* Mo2GaC(0001) on top of Bi2OS2(001): ML-r2SCAN+rVV10 with HSE06 band edges (remark: this method failed a lab check) n-type Schottky barrier height -0.46 eV
* Pmmn Cu3Sn(100) on Immm K2PtS2(011): ML-r2SCAN+rVV10 with HSE06 band edges (remark: this method failed a lab check) n-type Schottky barrier height 1.16 eV
* Pm-3m ScAl3(111) on F-43m BeTe(111)A, fit 4: ML-r2SCAN+rVV10 with HSE06 band edges (remark: this method failed a lab check) n-type Schottky barrier height 1.44 eV
* titanium nitride (100) on top of lithium phosphide (10-10), coincidence cell 3: ML-r2SCAN+rVV10 with HSE06 band edges (remark: this method failed a lab check) n-type Schottky barrier height -0.10 eV